1. Ba2CaPd9 in R-3m: ML-r2SCAN CIE L* 78
2. MoPd$_2$ in I4/mmm, No. 139: ML-r2SCAN imaginary part of the dielectric constant due to interband transitions at 3 eV 22